Surrogate-model predictions

estimated r²SCAN+rVV10 run on Cmcm SrSn(001)/P63/mmc Hf3Al3C5(0001) stack finished: ideal work of separation = 1.8 J/m2
estimated r²SCAN+rVV10 run on C2/c NdB3O6(10-1) on Pnma SrHfO3(101) finished: ideal work of separation = 1.5 J/m2
estimated r²SCAN+rVV10 run on Rh(111) bonded to LiYF4(101) (remark: this method failed a lab check: a work of adhesion's change between two substrates) finished: ideal work of separation = 0.6 J/m2
estimated r²SCAN+rVV10 run on Pb(111) bonded to β-silicon nitride-structured Si3N4(10−10) (remark: this method failed its lab check) finished: ideal work of separation = 0.7 J/m2
estimated r²SCAN+rVV10 run on Pm-3m HoMg(100)/Fm-3m SrO(100) stack (remark: this method failed a lab check: work of separation) finished: ideal work of separation = 1.8 J/m2
estimated r²SCAN+rVV10 run on Pm-3m NdCd(100) on F-43m GaAs(100) (remark: this method failed a lab check: work of separation) finished: ideal work of separation = 3 J/m2
estimated r²SCAN+rVV10 run on Pm-3m NbIr3(100) on R-3 CaSnO3(0001) (remark: this method failed a lab check: work of separation) finished: ideal work of separation = 1.2 J/m2
estimated r²SCAN+rVV10 run on P63/mmc Li3P(10-10)/R-3m LiCoO2(10-14) stack finished: ideal work of separation = 0.8 J/m2
estimated r²SCAN+rVV10 run on NiAl(110) bonded to Y2O3(110) (remark: this method failed a lab check: a work of adhesion's change between two substrates) finished: ideal work of separation = 1.3 J/m2